Approximate values: calculated results with some random noise added.

Going by approximate r²SCAN, the top of the highest hop in which the guest moves for migration of the C$_\text{Ge}$–v$_\text{Ge}$ pair in diamond-cubic germanium (q = -2) should be about 2.73 eV.
Next is migration of the Ga$_\text{Ru}$–v$_\text{Ru}$ pair in hcp ruthenium, where approximate r²SCAN puts the top of the highest hop in which the guest moves at 0.99 eV.
The top of the highest hop in which the guest moves obtained with approximate r²SCAN for migration of the Ge$_\text{Al}$–v$_\text{Al}$ pair in zinc-blende aluminum arsenide (q = -2) is 2.44 eV.
Here the top of the highest hop in which the guest moves for migration of the Pt$_\text{Ru}$–v$_\text{Ru}$ pair in hcp ruthenium is given by approximate r²SCAN as 2.55 eV.
[approximate r²SCAN] The top of the highest hop in which the guest moves for migration of the Be$_\text{Zn}$–v$_\text{Zn}$ pair in zinc-blende ZnSe (q = -2) is 1.70 eV.
For the top of the highest hop in which the guest moves of migration of the Cl$_\text{O}$–v$_\text{O}$ pair in bixbyite yttrium oxide (q = +1) (remark: At the highest saddle the closed shell isn't the lowest electronic state; If the spin changes on the way, to 2 unpaired electrons, the barrier in r2SCAN could be as low as 2.29 eV), approximate HSE yields about 2.32 eV.
Going by approximate r²SCAN, the top of the highest hop in which the guest moves for migration of the Li$_\text{Zn}$–v$_\text{Zn}$ pair in wurtzite zinc oxide (q = -3) (remark: The guest and the vacancy have formal charges of one sign, so they may repel, and be kept together only by the definition) should be 0.8 eV.
Here the top of the highest hop in which the guest moves for migration of the Co$_\text{Ti}$–v$_\text{Ti}$ pair in rock-salt titanium carbide (remark: The search reached its limit of time before it had tried every likely hop, so a lower path is likelier than usual; The C atoms round a vacancy of Ti can bond to each other in many ways, of which a search meets only some) is given by approximate r²SCAN as about 6.1 eV.
